Machine-learning estimates, not calculations

* film of tetragonal TaO$_2$ (100) on tetragonal PtS (101): surrogate r²SCAN+rVV10 (remark: this method failed a lab check: work of separation) W$_{sep}$ 0.9 J/m^2
* film of SiC (110) (F-43m) on pyrochlore-type La$_2$Zr$_2$O$_7$ (110): surrogate r²SCAN+rVV10 W$_{sep}$ 1.3 J/m^2